# Values estimated by a neural network for possibly hypothetical materials (not simulated directly)

Crystal & Space group & Case & Functional & Remark & Result \\
\hline
In5Ir2O12 & #12 & neutral vacant O site, μ_O at the O-rich limit & ML-r2SCAN meta-GGA & - & ΔEf 2.59 eV \\
Pt12InSb3 & #42 & (111) surface & ML-r2SCAN meta-GGA & - & surface energy σ 1.19 J/m² \\
Ir(111) in contact with LiTaO3(11−20) & - & - & ML-r²SCAN+rVV10 with HSE06 band edges & - & electron Schottky barrier 1.97 eV \\
monoclinic Pt3Si(10-1) on top of cubic ZnGa2O4(100) & - & - & ML-r²SCAN+rVV10 with HSE06 band edges & this method failed a lab check & electron Schottky barrier 1.03 eV \\
C9Rb7FO2S & P-1 & - & ML-r²SCAN+rVV10 & - & hole mass 6.6 m₀ \\
PdIr2 & #63 & - & ML-r2SCAN meta-GGA & - & shear modulus μ 133 GPa \\
Sb2SeS2 & R-3m & (11-20) surface, from the bulk band edges & ML-r²SCAN+rVV10 & - & IP 5.08 eV \\
TaGeSi & #129 & (201) surface & ML-r2SCAN meta-GGA & - & surface energy σ 1.86 J/m² \\
In11Fe3CuTe3S16 & P1 & - & ML-HSE06 hybrid DFT & - & predicted electronic band gap 1.67 eV \\
cubic LaMg3(100) on top of rhombohedral RbSmS2(10-11), coincidence cell 2 & - & - & ML-r²SCAN+rVV10 with HSE06 band edges & this method failed a lab check; 4f levels left out & electron Schottky barrier 0.13 eV \\
LaScO3/BiAl0.25Sc0.75O3 heterojunction, pseudomorphic on GdScO3(001) & - & - & an ML model of a dielectric-dependent hybrid with spin–orbit coupling & this method failed a lab check & electron barrier from the first layer into the second layer -1.93 eV \\
Mo3Si on diamond(100) & - & - & ML-r²SCAN with HSE06 band edges & this method failed a lab check & electron Schottky barrier 4.19 eV \\
amorphous Si80P15B5 oxide & - & - & ML-r2SCAN meta-GGA & a learned potential made the glass & static dielectric constant 3.91 \\
amorphous gallium-germanium-silicon-sulfur (10 at.% Ga, 10 at.% Ge, 77 at.% Si and 3 at.% S) & - & - & ML-r²SCAN+rVV10 & a learned potential made the glass & formation energy per atom 0.14 eV atom⁻¹ \\
RuAl(110) on AlPO4(10−12) (berlinite structure) & - & - & ML-r²SCAN+rVV10 & this method failed a lab check & separation work 0.77 J/m² \\
Ru2CdSnTeSe3 & #8 & neutral vacant Te site, μ_Te at the Te-rich limit & ML-r²SCAN+rVV10 & - & ΔEf 2.94 eV \\
Ba2AuZn5 & Cmcm & - & ML-r2SCAN meta-GGA & - & formation energy -0.32 eV atom⁻¹ \\
K0.5Ag0.5TaO3/K0.5Na0.5TaO3 on La0.5Y0.5ScO3(001) & - & - & an ML model of a dielectric-dependent hybrid with spin–orbit coupling & this method failed a lab check & electron barrier from the first layer into the second layer 0.03 eV \\
TiPdGe on InAlAs2(001) & - & - & ML-r²SCAN with HSE06 band edges & this method failed a lab check & electron Schottky barrier 0.53 eV \\
amorphous SiO2/HfO2 with an oxide layer of 50% In and 50% P & - & - & ML-r2SCAN meta-GGA & a learned potential made the glass; this method failed a lab check; the HfO2 is largely crystalline & Vt shift -0.257 V \\
LaCuOTe & #129 & - & ML-r2SCAN meta-GGA & - & ion-clamped dielectric constant (r²SCAN) 7.87 \\
CsKPdC2 & P41212 & - & ML-r2SCAN meta-GGA & - & predicted electronic band gap 1.90 eV \\
Zn3BeO4 & #215 & Zn on the O site & ML-r²SCAN+rVV10 with HSE06 band edges & further charges may be stable & acceptor ionization energy (0/1-) 3.48 eV \\
CaO & #225 & B atom occupying a Ca lattice site & ML-r2SCAN meta-GGA & further charges may be stable & acceptor ionization energy (0/1-) 4.79 eV \\